# Predictions of a model fitted to DFT for materials that may not exist (not simulated directly)

* HgCu2SiTe3S in Cm, #8, Li_i: an ML model of the study of a defect (r2SCAN+rVV10, against HSE06's band edges) (remark: further charges may be stable) defect's formation energy in mid-gap, under the growth that favours it 0.96 eV
* SnUTl2Se4 in P2/m, #10, Sn_i, in the growth that favours it most: ML-r2SCAN with HSE06 band edges (remark: further charges may be stable) formation energy with Fermi level in mid gap 1.56 eV
* Sr2HfGeO6 in I4/m, interstitial Ga: an ML model of the study of a defect (r2SCAN, against HSE06's band edges) (remark: further charges may be stable) defect's formation energy in mid-gap, under the growth that favours it 5.20 eV
* RuGe in P2_13, #198, P_Ge, in the growth that favours it most: ML-r2SCAN with HSE06 band edges (remark: further charges may be stable) formation energy with Fermi level in mid gap 0.46 eV
* Mg5TeSe4 in I-4m2, #119, Te_Se, in the growth that favours it most: ML-r2SCAN+rVV10 with HSE06 band edges (remark: further charges may be stable) formation energy with Fermi level in mid gap 0.00 eV
* MgCO3 (magnesium carbonate) in R-3c, #167, Al_Mg, in the growth that favours it most: ML-r2SCAN with HSE06 band edges (remark: further charges may be stable) formation energy with Fermi level in mid gap 0.61 eV
* BaBiO3 in C2/m, Cl on O's site, in the growth that favours it most: ML-r2SCAN with HSE06 band edges (remark: further charges may be stable) formation energy with Fermi level in mid gap 2.31 eV
* ZrPtBa3Se3S3 in Cc, #9, V_Pt, in the growth that favours it most: ML-r2SCAN+rVV10 with HSE06 band edges (remark: further charges may be stable) formation energy with Fermi level in mid gap 0.83 eV
* Sr3TeO6 (strontium orthotellurate) in P2_1/c, #14, Sr_i, in the growth that favours it most: ML-r2SCAN with HSE06 band edges (remark: further charges may be stable) formation energy with Fermi level in mid gap 4.22 eV
* Mg2SiO4 (magnesium orthosilicate) in I-42d, #122, C_Si: an ML model of the study of a defect (r2SCAN, against HSE06's band edges) (remark: further charges may be stable) defect's formation energy in mid-gap, under the growth that favours it 3.16 eV
* TaOF3 in Cmcm, interstitial Ta, in the growth that favours it most: ML-r2SCAN+rVV10 with HSE06 band edges (remark: further charges may be stable) formation energy with Fermi level in mid gap -2.72 eV
* GaAlSi2As2 in P63mc, Al on Si's site, in the growth that favours it most: ML-r2SCAN+rVV10 with HSE06 band edges (remark: further charges may be stable) formation energy with Fermi level in mid gap -0.01 eV